To the reader: each result here is what a machine-learned model estimates the named functional would give, not a calculation or measurement. Some random noise has been added.

If ML-estimated r²SCAN is used for Ga substituting for Si at the interface of amorphous HfSiO4 on Si(100) (remark: an idealized interface; a learned potential made the glass), the resulting segregation energy (best interface site versus semiconductor bulk, negative values favour pile-up) is 0.06 eV.
Using ML-estimated HSE06, we find that the association energy for neutral pair from neutral constituents (isolated defects minus complex) for a vacancy of Zn next to Bi on Se's site in zinc-blende ZnSe (F-43m) is 1.52 eV.
For a pair made of a F-site vacancy and S substituting for F in cubic calcium fluoride, the binding energy (positive if they attract) (between neutral defects) at the ML-estimated HSE06 level of theory is 3.94 eV.
Applied to Cr on Si's site next to interstitial Ag in diamond cubic Si (Fd-3m), ML-estimated HSE06 gives the binding energy (positive if they attract) (between neutral defects) as about 3.1 eV.
